# A fitted model's guesses (not first-principles results)

Calculations on Rb4 Te4 Th1 [C2/m] with ML-r²SCAN+rVV10 yield an energy of formation of -1.35 eV/atom.
With ML-r²SCAN+U, we obtain for Ba3 Co4 Cu4 O24 Sr5 [Cm] an energy of formation of -1.72 eV/atom.
Calculations on Li5 Pd2 Rh3 Si10 [Fm3̄m] with ML-DFT-r2SCAN yield an energy of formation of -0.51 eV/atom.
Calculations on Al6 Mn1 V5 [Cmmm] with ML-DFT-r2SCAN yield an energy of formation of -0.31 eV/atom.
Calculations on Ag2 Ir1 La8 [P2₁3] with ML-DFT-r2SCAN yield an energy of formation of -0.27 eV/atom.
Calculations on AgSb6Te10 [R-3m] with ML-r²SCAN+rVV10 yield an energy of formation of -0.10 eV/atom.
With ML-DFT-r2SCAN, we obtain for Ga2 La3 Sr1 [Pmc2₁] an energy of formation of -0.45 eV/atom.
With ML-DFT-r2SCAN, we obtain for Hf5 Te1 Y3 [P4/nmm] an energy of formation of -0.27 eV/atom.
With ML-DFT-r2SCAN, we obtain for Ge1 Nb2 O5 [P1] an energy of formation of -2.39 eV/atom.
With ML-DFT-r2SCAN, we obtain for Mg1 Ni1 Rh1 Sc1 [F4̄3m] an energy of formation of -0.57 eV/atom.
With ML-DFT-r2SCAN, we obtain for P1 Pb5 Pt4 [Cmcm] an energy of formation of -0.28 eV/atom.
Calculations on Hg1 P1 Tl1 [P4/nmm] with ML-r²SCAN+rVV10 yield an energy of formation of 0.06 eV/atom.